Learned estimates of DFT results for known or invented materials (not first-principles results):

We ran ML-HSE06 hybrid DFT on cubic F6 Rb3 Tb1 (space group Fm-3m, no. 225) (remark: 4f levels left out) and found that its estimated band gap is 7.61 eV. We ran ML-HSE06 hybrid DFT on BaAu2SnSeS3 (space group P1) and found that its estimated band gap is 1.56 eV.